| Crystal | Symmetry | System | Method | Result |
|---|---|---|---|---|
| Sc2Ta2O7 | Fd-3m | - | ML-r²SCAN | ε″(633 nm) 3 |
| trigonal Ba2Ra4Si9Ge6O36 | #164 | - | ML-r2SCAN shifted to the HSE06 gap | long-wavelength refractive index 1.7 |
| Na2PaTl2Cd2Cl12 | P-3 | at 300 K | ML-r2SCAN+rVV10 | frequency below which phonons contribute 90% of κL 102 cm^-1 |
| Pt2HgCd | P4/mmm | - | ML-r²SCAN | ρ0λ product 13 ×10⁻¹⁶ Ω m² |
| NaSrCoH6 | F-43m | - | ML-r²SCAN | DOS effective mass m*_DOS (holes) 44 mₑ |
| Ti2CuSi4 | Cmcm | - | ML-r²SCAN | reflectance dip wavelength 451 nm |
| Sb(0001) on Ga-ended Ti2GaC(0001) (211 MAX structure) | - | - | ML-r2SCAN+rVV10 | equilibrium interface separation deq 2.4 Å |
| monoclinic YPd3Sn2 | #12 | - | ML-r²SCAN | total DOS at the Fermi energy calculated with SOC 0.42 per eV per atom |
| orthorhombic Sr2B4Ru3Pt2 | #69 | - | ML-r²SCAN | DOS at the Fermi level 0.43 per eV per atom |
| triclinic Sc4Hf3O12 | #2 | - | ML-r2SCAN shifted to the HSE06 gap | ideal solar cell efficiency for a 0.5 μm thick absorber with direct absorption only 0 % |
| rhombohedral Y3Al4ZnGe13Rh3 | #166 | - | ML-r²SCAN | imaginary part of the dielectric constant due to interband transitions at 0.75 eV 31 |
| tetragonal ordered NiSn0.5Si0.5P2 | #82 | T = 300 K | ML-r²SCAN | thermal diffusivity due to phonons 7 mm²/s |